In place of calculations or measurements, all entries below give a machine-learned model's estimate of what the named method would yield. Some random noise has been added.

Estimated DFT (r2SCAN) impurity-modified work of separation for the interface between Al(111) and MoSi2(001) containing S at 9.8 atoms per nm² (remark: not checked against measurements): 0.6 J m⁻².
In the estimated r²SCAN+rVV10 description of Ir(111) in contact with YTaO4(010) across an interface containing B at an areal density of 11.2 nm^-2 (remark: this method failed a lab check: a work of adhesion's change between two substrates), the interfacial work of separation (both surfaces relaxed, impurity retained by the one that binds it more strongly) is 1.7 J m⁻².
With the estimated r²SCAN+rVV10 functional, the relaxed adhesion energy (work per area to split the interface, minimized over which surface keeps the impurity) for the interface between Re(0001) and ZnO(10-10) containing 0.40 ML of Cl (remark: this method failed a lab check: a work of adhesion's change between two substrates) works out to 0.51 J m⁻².
Turning to a film of Ni(001) on baddeleyite-structured HfO2(001) with B at 0.56 monolayer coverage at the interface (remark: not checked against measurements), the estimated DFT (r2SCAN) relaxed work of adhesion amounts to about 1.49 J m⁻².
Estimated r²SCAN+rVV10 predicts the work of separation for the Rh(001)/tetragonal zirconia-structured HfO2(001) stack with 11.0 atoms of C per square nanometre between the layers (remark: this method failed a lab check: a work of adhesion's change between two substrates) to be 1.0 J m⁻².
Question: For the RuAl(110)-on-WB(112) interface carrying 3/4 ML of H (remark: not checked against measurements), what is the relaxed work of separation (impurity left on the energetically preferred surface) in estimated DFT (r2SCAN)? Answer: about 2.2 J m⁻².
Note that the estimated DFT (r2SCAN) relaxed interfacial work of separation for the Na(110)/N-terminated ε-TaN-structured TaN(11-21) stack with 2.9e14 atoms/cm² of Mg between the layers (remark: not checked against measurements) is 0.9 J m⁻².
Estimated r²SCAN+rVV10 puts the work of separation for the interface between W(110) and TiN(110) containing C at an areal density of 9.9 nm^-2 (remark: this method has passed no lab check, and failed one on pairs that react) at about 3.45 J m⁻².
Note on Au(111) deposited over Cr at a dose of 1.4e15 cm^-2 on PdSi(111) (remark: this method has passed no lab check, and failed one on pairs that react): impurity-modified work of separation with estimated r²SCAN+rVV10 is 3.22 J m⁻².
The estimated DFT (r2SCAN) number for the relaxed work of separation (impurity left on the energetically preferred surface) of Al(001) in contact with corundum-structured Al2O3(0001) across an interface containing a sheet density of 1.0e15 B atoms per cm² (remark: not checked against measurements) is 0.8 J m⁻².
The predicted separation energy per unit area (after relaxation, impurity kept on the side that minimizes the energy) for Au(001) deposited over C impurities at 4.3e14 cm⁻² on IrSi(011) (remark: this method has passed no lab check, and failed one on pairs that react), using estimated r²SCAN+rVV10, is about 1.92 J m⁻².
Q: What is the estimated r²SCAN+rVV10 impurity-modified work of separation for MoSi2(001) coated with Tl(0001), with O at 1 monolayer coverage at the boundary (remark: this method has passed no lab check, and failed one on pairs that react)? A: about 1.6 J m⁻².
What does estimated r²SCAN+rVV10 give for the relaxed separation work (lower of the values for leaving the impurity on the film or on the substrate) of CoAl(110) in contact with ε-TaN-structured TaN(11-20) across an interface containing B impurities at 3.8e14 cm⁻² (remark: this method has passed no lab check, and failed one on pairs that react)? 2.4 J m⁻².
Next is Cu(001) bonded to α-cristobalite-structured SiO2(101) with Al at a dose of 4.9e14 cm^-2 in between (remark: this method failed a lab check: a work of adhesion's change between two substrates), where estimated r²SCAN+rVV10 puts the work of separation at 0.5 J m⁻².
Within the estimated r²SCAN+rVV10 approximation, the relaxed work of separation for the Cr(110)-on-YSi(111) interface carrying 9.6e14 O atoms per square centimetre (remark: this method has passed no lab check, and failed one on pairs that react) takes the value 1.9 J m⁻².
The interfacial work of separation (both surfaces relaxed, impurity retained by the one that binds it more strongly) obtained with estimated r²SCAN+rVV10 for a film of CoAl(110) on ε-TaN-structured TaN(11-20) with a sheet density of 2.6e14 S atoms per cm² at the interface (remark: this method has passed no lab check, and failed one on pairs that react) is 1.0 J m⁻².
